Parameter used for GeY$_{12}$S$_{20}$ — ML-estimated dielectric constant: 16.4